Machine-learning estimates, not calculations

| formula | symmetry | system | theory | remark | result |
|---|---|---|---|---|---|
| ferroelectric orthorhombic HfO2 | - | pair made of titanium incorporated on the hafnium sublattice and a hydrogen interstitial | ML-hybrid DFT (HSE06) | shallow levels aren't counted | ε(2+/+) − E_v 0.44 eV |
| 3C-SiC | - | pair made of aluminum incorporated on the silicon sublattice and a manganese interstitial | surrogate hybrid DFT (HSE06) | shallow levels aren't counted | ε(2+/+) − E_v 0.49 eV |
| AlN | - | pair made of chlorine incorporated on the nitrogen sublattice and an iron interstitial | surrogate hybrid DFT (HSE06) | shallow levels aren't counted | ε(+/0) − E_v 4.69 eV |
| β-Ga2O3 | - | pair made of an oxygen antisite on the gallium site and zinc incorporated on the gallium sublattice | ML-predicted hybrid DFT (HSE06) | shallow levels aren't counted | ε(+/0) − E_v 1.39 eV |
| sapphire (Al2O3) | - | pair made of fluorine incorporated on the oxygen sublattice and iron incorporated on the aluminum sublattice | ML-estimated hybrid DFT (HSE06) | shallow levels aren't counted | ε(2+/+) − E_v 0.63 eV |
| HfZrO4 | Pc, No. 7 | pair made of titanium incorporated on the hafnium sublattice and a cobalt interstitial, alloy in an ordered configuration | ML-hybrid DFT (HSE06) | shallow levels aren't counted | ε(2+/+) − E_v 2.74 eV |
| baddeleyite (ZrO2) | - | pair made of tungsten incorporated on the zirconium sublattice and a nitrogen interstitial | ML-hybrid DFT (HSE06) | shallow levels aren't counted | ε(4+/3+) − E_v 1.46 eV |
| GaN | - | pair made of rhenium incorporated on the gallium sublattice and the gallium self-interstitial | ML-hybrid DFT (HSE06) | shallow levels aren't counted | ε(5+/4+) − E_v 0.18 eV |